According to ML-r²SCAN+rVV10, HfOTe (P4/nmm) (at 300 K) has a k<sub>L</sub> (no isotope scattering) of 9.6 W/m-K. At the ML-r²SCAN+U level, the (011) facet of monoclinic NLaAlRuO<sub>6</sub> (Pm) shows an E<sub>surf</sub> of 1.20 J m⁻².